Estimates, from a fitted model

# ML-estimated heat conductivity [W/(cm K)]; ML-estimated polycrystalline bulk modulus [gigapascals]; ML-estimated Debye temperature [K]
Sr₂ZnSe₃ = 0.013, 46.9, 240
SrFGeAsS3 = 0.009, 30.5, 249
KTlTe₂ = 0.0063, 17.8, 130
Nd10O27Pt6 = 0.031, 162, 356
Gd₈Ca₄Ba₅O₂₁ = 0.013, 107, 361
Ni(NbS2)2 = 0.025, 96, 356
rubidium tetrathioarsenate = 0.009, 17.4, 163
DyCu₄P₂ = 0.17, 117, 329